formula, symmetry, functional, remark, result
"a-Si–Y–Ta–O (15.9 at.% Si, 13.1 at.% Y, 5.5 at.% Ta and 65.4 at.% O)", -, ML-DFT (r2SCAN), a learned potential made the glass, energy of formation per atom -3.26 eV atom⁻¹
Li2Ho3Sc3I4O8, C2/c, ML-DFT (r2SCAN), -, effective mass (holes) 1.16 m_0
Ti₂FeGe₂ (211) surface, P4/mbm, ML-RPBE, -, N adsorption energy (RPBE) -1.43 eV
"AlGaAs (12.5% Al)–In₀.₁₈₇₅Ga₀.₈₁₂₅As₀.₄₃₇₅Sb₀.₅₆₂₅ heterointerface, pseudomorphic on In₀.₁₈₇₅Al₀.₈₁₂₅Sb(001)", -, ML-HSE06 with spin–orbit coupling, this method failed a lab check, conduction-band offset (second layer minus the first layer) 0.23 eV